{"formula": "junction between AlGaP (37.5% Al) and InGaAs (25% In), coherently strained to (001)-oriented GaAs", "xc": "ML-HSE06 + spin-orbit coupling", "remark": "this method failed a lab check", "electron barrier from the first layer into the second [eV]": -0.19}
{"formula": "sodium strontium tantalum oxide (NaSr2TaO5)", "sg": "Immm", "xc": "ML-r2SCAN", "mean electron effective mass [m_e]": 0.95}
{"formula": "Tc impurity in Ti at T = 550 K", "xc": "ML-r2SCAN", "free energy of segregation to grain boundaries [eV]": -0.44}
{"formula": "SrSiWO6", "sg": "P312", "xc": "ML-r2SCAN", "hole mass [m_e]": 3.3}
{"formula": "lanthanum niobate (LaNbO4)", "sg": "C2/c", "case": "V_Nb^0, Nb-rich", "xc": "ML-r2SCAN", "formation energy [eV]": 13.65}
{"formula": "amorphous SiO2/HfO2 with a mixed-oxide dipole layer (50% Ge, 50% Ra)", "xc": "ML-r2SCAN", "remark": "a learned potential made the glass; this method failed a lab check; the HfO2 is largely crystalline", "threshold shift [V]": -0.783}
{"formula": "sodium manganese oxide (Na2MnO3)", "sg": "C2/m", "case": "at 300 K", "xc": "ML-r2SCAN+U", "isotopically pure lattice thermal conductivity [W/(m K)]": 11.0}
{"formula": "barium aluminum sulfide (BaAl4S7)", "sg": "P6_3/m", "case": "at 300 K", "xc": "ML-r2SCAN", "isotopically pure lattice thermal conductivity [W/(m K)]": 2.26}
{"formula": "1L-GaSe on a CoSi2(110) electrode", "xc": "ML-r2SCAN+rVV10 with HSE06 band edges", "remark": "this method failed a lab check", "electron barrier [eV]": 0.96}
{"formula": "Sb0.08P0.37Se0.55 glass", "xc": "ML-r2SCAN with HSE06's shift", "remark": "a learned potential made the glass; this method failed a lab check", "predicted Tauc gap [eV]": 1.58}
{"formula": "Si0.61Na0.27Mg0.12O1.475 glass", "xc": "ML-r2SCAN+rVV10", "remark": "a learned potential made the glass", "density [g/cm³]": 2.41}
{"formula": "Be impurity in Co at T = 550 K", "xc": "ML-r2SCAN", "free energy of segregation to grain boundaries [eV]": -0.32}
{"formula": "Hg3Ta4O12", "sg": "R3m", "case": "at 300 K", "xc": "ML-r2SCAN", "isotopically pure lattice thermal conductivity [W/(m K)]": 1.48}
{"formula": "copper vanadium boride (Cu3VB3)", "sg": "Cmcm", "xc": "ML-r2SCAN", "plasma frequency [eV]": 3.43}
{"formula": "Sn0.88In0.09Ge0.03O1.96 glass", "xc": "ML-r2SCAN+rVV10", "remark": "a learned potential made the glass", "formation energy [eV/atom]": -1.73}
{"formula": "CuPd(110)/LaAlO3(10−14)", "xc": "ML-r2SCAN+rVV10", "remark": "this method failed a lab check", "work of separation [J/m²]": 1.38}
{"formula": "double perovskite ScCa2SbO6", "case": "Ti_Sc", "xc": "ML-HSE06", "remark": "further charges may be stable", "transition level above valence band (+1/0) [eV]": 4.10}
{"formula": "Mg8Zn3SnS12", "sg": "P1", "xc": "ML-r2SCAN+rVV10", "predicted band gap [eV]": 2.02}
{"formula": "Sr-Ca-Al compound SrCa2Al4", "sg": "Immm", "case": "(001) facet", "xc": "ML-r2SCAN", "work function [eV]": 2.49}
{"formula": "lanthanum gold germanide (LaAu2Ge2)", "sg": "I4/mmm", "xc": "ML-r2SCAN", "phonon-limited resistivity at 300 K [μΩ cm]": 25.1}
{"formula": "copper indium gallium selenide (Cu2InGaSe4)", "sg": "I-42m", "xc": "ML-r2SCAN", "remark": "without LO-TO splitting", "highest zone-center phonon frequency [cm-1]": 242}
{"formula": "junction between PbHfO3 and SrSnO3, coherently strained to (001)-oriented K0.5Na0.5TaO3", "xc": "an ML model of a dielectric-dependent hybrid + spin-orbit coupling", "remark": "this method failed a lab check", "hole barrier from the first layer into the second [eV]": 1.50}
{"formula": "NbCuAl2", "sg": "P4/mmm", "xc": "ML-r2SCAN", "formation energy [eV/atom]": -0.39}
{"formula": "orthorhombic zirconium tungsten phosphate", "case": "N_O", "xc": "ML-HSE06", "remark": "further charges may be stable", "transition level above valence band (+1/0) [eV]": 1.14}